Surrogate-model predictions

β-Si3N4, complex of Hf occupying one Si site and Sn substituting for Si at nearest-neighbour separation by surrogate HSE06 → E_B (neutral) -0.1 eV
monoclinic HfO2, Ta_Hf-W_Hf complex by ML-predicted HSE06 → binding energy (Fermi level at the host's own trapped hole's level) -0.27 eV
tetragonal SrTiO3, substitutional iron on the titanium sublattice next to germanium in place of one strontium atom by surrogate HSE06 → binding energy at E_F = the host's own trapped hole's level 0.1 eV
wurtzite AlN (space group P63mc), silicon substituting for nitrogen beside a silicon atom occupying an aluminum site by ML-estimated HSE06 → binding energy (positive if they attract) (between neutral defects) 4.5 eV
2H-MoS2, Cl on the S sublattice directly beside substitutional Al on the Mo site by surrogate HSE06 → complex binding energy for total charge -2 1.6 eV
silicon, complex of arsenic substituting for silicon and an extra, interstitial lithium atom by ML-predicted HSE06 → binding energy at E_F = the valence band's top -0.47 eV
wurtzite ZnO, Cu-on-Zn substitution and the K interstitial on neighbouring sites by ML-HSE06 → association energy for Cu_Zn(0) + K_i(+1) + e⁻ → Cu_Zn–K_i(0) 0.87 eV
alpha-quartz SiO2 (space group P3221), Sb on Si's site next to a vacancy of O by ML-HSE06 → binding energy (positive if they attract) (Sb_Si(+1) + v_O(+2) → Sb_Si–v_O(+3)) -1.35 eV
cubic In2O3, Cd substituting for In and one Ag atom in place of a host In atom side by side by ML-predicted HSE06 → binding energy of the neutral pair 0.76 eV
rutile GeO2, Ga occupying one Ge site and Cr at an interstitial site on neighbouring sites by ML-estimated HSE06 → binding energy (attraction positive) for Ga_Ge(-1) + Cr_i(+1) → Ga_Ge–Cr_i(0) 0.64 eV
β-Ga2O3 (space group C2/m), aluminum replacing a gallium atom paired with a manganese atom at an interstitial site by ML-HSE06 → pair binding energy (Al_Ga(0) + Mn_i(0) → Al_Ga–Mn_i(0)) -0.01 eV
θ-Al2O3, Ti at a site normally held by Al adjacent to an interstitial C atom by estimated HSE06 → stabilization energy of the pair in Ti_Al(0) + C_i(-1) → Ti_Al–C_i(-1) 1.39 eV
rutile TiO2, nearest-neighbour pair of P on the Ti sublattice and S substituting for O by surrogate HSE06 → pair binding energy (P_Ti(+1) + S_O(0) → P_Ti–S_O(+1)) 0.59 eV
monoclinic ZrO2, V_Zr vacancy beside Si at an O site by surrogate HSE06 → binding energy (positive if they attract) (Si_O(0) + v_Zr(-4) → Si_O–v_Zr(-4)) 2.05 eV
SiGe, ordered as zinc blende (the real alloy is random), S_Ge substitution next to a missing Ge atom by estimated HSE06 → complex binding energy with E_F at the valence band's top 0.74 eV
HfZrO4 (space group Pc), La atom occupying a Hf site beside Ga in place of one Hf atom, an ordered alloy by ML-estimated HSE06 → binding energy (positive if they attract) (between neutral defects) 1.11 eV